# Machine-learning estimates for real and hypothetical materials (not simulated directly)

With ML-HSE06, we obtain for Y3RhO6 in R-3 a high-frequency dielectric constant of 4.13.